- Au15Rh2Pt3Y6Ce4 (P-1, No. 2), (-1 1 2) face: ML-r2SCAN surface energy σ 1.1 J m⁻²
- AgGd8Sb7O24 (P2_1/m, No. 11), (1 0 -1) face: ML-r2SCAN surface energy σ 0.6 J m⁻²
- ErRb3F6 (Fm-3m, No. 225), (1 1 1) face: ML-r2SCAN+rVV10 surface energy σ 0.3 J m⁻²
- SrLaP2 (Amm2), (100) surface: ML-r2SCAN surface energy σ 0.7 J m⁻²